Estimates, from a fitted model

Input parameters for Al<sub>2</sub>Zn<sub>3</sub>Si<sub>6</sub>O<sub>18</sub>: ML-estimated linear thermal expansion coefficient = 4.5 10⁻⁶/K
As a reference point, Cs2Rh has an ML-estimated linear thermal expansion coefficient of 37.0 10⁻⁶/K.
It is well established that the ML-estimated CTE of SrSiAs<sub>2</sub> is 15 10⁻⁶/K.